Estimated by a model fitted to DFT

4H-silicon carbide [P6$_3$mc], Ta$_\text{i}$ migration, q = +4 | ML-HSE06 hybrid DFT | migration barrier: 1.91 eV
ferroelectric orthorhombic hafnia, W-vacancy pair (WHf–VHf) | ML-estimated HSE06 hybrid DFT | pairing energy (W$_\text{Hf}^{2+}$ + V$_\text{Hf}^{2-}$ -> (W$_\text{Hf}$-V$_\text{Hf}$)$^{0}$, isolated defects minus complex): 1.17 eV
corundum aluminum oxide [R$\bar{3}$c], Ni$_\text{i}$ migration, q = +3 | ML-r2SCAN meta-GGA | migration barrier: 3.31 eV
Si (silicon), Co-O pair (Co$_\text{i}$–O$_\text{i}$) | ML-HSE06 hybrid DFT | pairing energy (E$_F$ = E$_v$ + E$_g$/2, isolated defects minus complex): 0.41 eV
GaAs (gallium arsenide), Ba-In pair (BaGa–InGa) | ML-estimated HSE06 hybrid DFT (remark: shallow levels aren't counted) | donor level (+/0) above E$_v$: 0.23 eV
HfZrO4 [Pc], La on Hf's site next to S on O's site, an ordered alloy | surrogate HSE06 hybrid DFT | pairing energy (La$_\text{Hf}^{-}$ + S$_\text{O}^{6+}$ -> (La$_\text{Hf}$-S$_\text{O}$)$^{5+}$, isolated defects minus complex): 1.38 eV
α-quartz silica [P3$_2$21], Sr-Na pair (Sr$_\text{Si}$–Na$_\text{i}$) | ML-estimated HSE06 hybrid DFT | pairing energy (Sr$_\text{Si}^{2-}$ + Na$_\text{i}^{+}$ -> (Sr$_\text{Si}$-Na$_\text{i}$)$^{-}$, isolated defects minus complex): 2.69 eV
baddeleyite (zirconium dioxide), Mg-C pair (Mg$_\text{Zr}$–C$_\text{i}$) | estimated HSE06 hybrid DFT | pairing energy (Mg$_\text{Zr}^{0}$ + C$_\text{i}^{4+}$ -> (Mg$_\text{Zr}$-C$_\text{i}$)$^{4+}$, isolated defects minus complex): 1.17 eV
β-silicon nitride, O-Zn pair (ON–ZnSi) | ML-estimated HSE06 hybrid DFT (remark: shallow levels aren't counted) | transition level (-/3-) above E$_v$: 5.46 eV
monoclinic gallium(III) oxide, Cr-Fe pair (Cr$_\text{i}$–Fe$_\text{i}$) | surrogate HSE06 hybrid DFT (remark: shallow levels aren't counted) | double donor level (2+/+) below E$_c$: 0.84 eV
alpha-quartz germania, Zn-N pair (Zn$_\text{Ge}$–N$_\text{i}$) | ML-HSE06 hybrid DFT (remark: shallow levels aren't counted) | triple acceptor level (2-/3-) above E$_v$: 5.2 eV
zinc-blende SiGe, B-H pair (BSi–HGe), ordered mixed crystal | ML-estimated HSE06 hybrid DFT | pairing energy (B$_\text{Si}^{-}$ + H$_\text{Ge}^{-}$ + h⁺ -> (B$_\text{Si}$-H$_\text{Ge}$)$^{-}$, isolated defects minus complex): -0.55 eV